Approximate values from a learned model for materials that may not exist:

When orthorhombic Ni4Mn5 (Immm) is calculated with ML-DFT (r2SCAN), the saturation magnetization is 0.090 T.